Output of a DFT surrogate for known or invented materials (not first-principles results).

TlMg₂Ta₃O₁₀ in P4/mmm by ML-HSE => predicted bandgap energy 3.33 eV
TlCu3ZnS3 in Pmm2 by ML-HSE => predicted bandgap energy 1.52 eV
Er₂Ti₂O₇ in Fd-3m by ML-HSE (remark: 4f levels left out) => predicted bandgap energy 4.47 eV
NaScS₂ in R-3m by ML-HSE => predicted bandgap energy 2.75 eV